ScPtH3 (C2/c) was studied in ML-r2SCAN meta-GGA, where its electronic permittivity by r2SCAN equals 13. Within ML-r2SCAN meta-GGA, Ti3Pd on amorphous HfO2 with 4.5 O/nm² between them (remark: a learned potential made the glass; this method failed a lab check) is found to have an effective work function of 3.7 eV. Dilute-limit Ag incorporation in Au was studied in ML-r2SCAN meta-GGA, where its heat of solution from its element equals -0.2 eV. Within ML-HSE06 with spin-orbit coupling where it matters, over all directions, TlLa3O6 (Ia-3) (carriers: electrons) is found to have a mean electron effective mass of 0.5 electron masses. Ta<sub>0.67</sub>Sr<sub>0.33</sub>O<sub>x</sub> glass was studied in ML-r2SCAN meta-GGA (remark: a learned potential made the glass), where its static dielectric constant equals 16. GaPb deposited on a-ZrO<sub>2</sub>, with 2 interfacial O atoms per nm² was studied in ML-r2SCAN meta-GGA (remark: a learned potential made the glass; this method failed a lab check), where its effective work function equals 4.3 eV. Within ML-r2SCAN with HSE06's shift, Ge<sub>0.52</sub>Te<sub>0.22</sub>Sb<sub>0.17</sub>In<sub>0.09</sub> glass (remark: a learned potential made the glass; this method failed a lab check) is found to have an estimated Tauc gap of 0.3 eV. Within ML-HSE06 + spin-orbit coupling, an InP<sub>0.4375</sub>As<sub>0.5625</sub>/AlSb heterostructure (substrate: In<sub>0.625</sub>Ga<sub>0.375</sub>As<sub>0.4375</sub>P<sub>0.5625</sub>(110)) (remark: this method failed a lab check) is found to have a hole barrier from the first layer into the second of -0.6 eV. Se<sub>0.4</sub>S<sub>0.24</sub>Ge<sub>0.21</sub>Si<sub>0.15</sub> glass was studied in ML-r2SCAN+rVV10 (remark: a learned potential made the glass), where its Young's modulus equals 17 GPa. LaYGe2Pd5 (Immm) was studied in ML-r2SCAN meta-GGA, where its shear modulus equals 41 GPa. Within ML-r2SCAN with HSE06 band edges, Ta3Au on CdSe(000-1) (remark: this method failed a lab check) is found to have an electron barrier of 0.2 eV. Within ML-r2SCAN with HSE06 band edges, K substituting for Ra in Ag2 Hg1 Ra1 S4 (Pmn2<sub>1</sub>) (growth conditions giving the lowest defect formation energy) (remark: further charges may be stable) is found to have a formation energy with Fermi level in mid gap of 0.2 eV.